Estimates, from a fitted model

Each compound, then its ML-estimated formation enthalpy [eV per atom]
Rb3InN2 is -0.07
Cs2SnF6 is -3.0
S3Zn is -0.45
ordered LaSi0.5Ge4.5 is -0.36
NdP2 is -1.2
LiPrW2O6 is -2.6
K2Mg5Si3 is -0.23
SiSnO4 is -2.5